Estimates for ideal, clean interfaces

Pnnm OsP2(001) on Pbcn MgNb2O6(100) by ML-predicted r2SCAN+rVV10 => work of separation 1.05 J/m2
Pm-3m Sc3InN(100) on R3m CsGeI3(11-20) by ML-predicted r2SCAN+rVV10 (remark: this method failed a lab check: work of separation) => work of separation 1.56 J/m2
cubic Ir(100)/cubic Na$_{2}$Se(110) junction by ML-predicted r2SCAN+rVV10 (remark: this method failed a lab check: work of separation) => work of separation 1.44 J/m2
hexagonal Ru(10$\bar{1}$1)/cubic YMg(110) junction by ML-predicted r2SCAN+rVV10 => work of separation 3.66 J/m2
P42/mnm IrO2(110) on Pa-3 MgSe2(100) by ML-predicted r2SCAN+rVV10 (remark: this method failed a lab check: work of separation) => work of separation 1.96 J/m2
tetragonal Nb$_{5}$Se$_{4}$(100)/orthorhombic CaCl$_{2}$(100) junction by ML-predicted r2SCAN+rVV10 (remark: this method failed a lab check: work of separation) => work of separation 0.3 J/m2
Fddd TiGe2(111) on Pnnm NiSb2(110) by ML-predicted r2SCAN+rVV10 => work of separation 1.97 J/m2
fluorite-type NiSi$_{2}$(110)/hexagonal LiO(0001) junction by ML-predicted r2SCAN+rVV10 (remark: this method failed a lab check: work of separation) => work of separation 0.85 J/m2
P63/mmc Ti2GaN(0001) on P63/mmc Dy(0001) by ML-predicted r2SCAN+rVV10 => work of separation 3.11 J/m2
tetragonal TiAl(110)/rhombohedral CdCl$_{2}$(0001) junction by ML-predicted r2SCAN+rVV10 (remark: this method failed a lab check: work of separation) => work of separation 0.31 J/m2
cubic Si(100)/tetragonal PbF$_{4}$(001) junction by ML-predicted r2SCAN+rVV10 => work of separation 4.02 J/m2
hexagonal FeSn(20$\bar{2}$1)/tetragonal NbAs(001) junction by ML-predicted r2SCAN+rVV10 => work of separation 3.12 J/m2
orthorhombic Cr$_{3}$C$_{2}$(100)/cubic CdS(110) junction by ML-predicted r2SCAN+rVV10 (remark: this method failed a lab check: work of separation) => work of separation 2.1 J/m2
tetragonal Ni$_{3}$P(110)/tetragonal Y$_{2}$BiO$_{2}$(101) junction by ML-predicted r2SCAN+rVV10 => work of separation 1.36 J/m2
tetragonal LaCuOSe(100)/tetragonal CdAs$_{2}$(110) junction by ML-predicted r2SCAN+rVV10 => work of separation 0.8 J/m2
tetragonal MoSi$_{2}$(001)/tetragonal WB(112) junction by ML-predicted r2SCAN+rVV10 => work of separation 3.58 J/m2